Machine-learning estimates, not calculations

* fcc Au, Co on the Au site paired with a Au vacancy: ML-predicted r2SCAN migration barrier 0.74 eV
* La2O3, Cl(i) with charge +1, hexagonal: ML-HSE06 hopping barrier for long-range diffusion 1.32 eV
* monoclinic HfO2, substitutional Fe on the Hf site immediately neighbouring the C-on-O substitution: ML-estimated HSE06 association energy for C_O(+1) + Fe_Hf(-1) → C_O–Fe_Hf(0) 2.11 eV
* wurtzite GaN, extra, interstitial O atom beside substitutional C on the Ga sublattice: estimated HSE06 (remark: shallow levels aren't counted) +3/+2 ionization level above the VBM 0.11 eV